compound  symmetry  method  remark  predicted bandgap [eV]
AgCu4Yb  No. 12  ML-r2SCAN  -  0.0
Pt3Co2Se10  P-3m1  ML-r2SCAN+rVV10  -  0.0
VGa3O6  No. 11  ML-r2SCAN+U  -  1.6
Mg9In3B2Mo2Se14  No. 119  ML-r2SCAN  -  0.0
Fe3In3Al32Y8  No. 173  ML-r2SCAN  -  0.0
Ga15CaK2  No. 44  ML-r2SCAN  -  0.0
PdNd2SrO6  No. 2  ML-r2SCAN+rVV10  4f levels left out  1.7
GaVTiC  No. 5  ML-r2SCAN  -  0.0